Al0.6875Ga0.3125As0.3125P0.6875/In0.0625Al0.3125Ga0.625As on GaP(110) by ML-HSE06 + SOC (remark: this method failed a lab check) => valence band lineup (Al0.6875Ga0.3125As0.3125P0.6875 measured from In0.0625Al0.3125Ga0.625As) -0.8 eV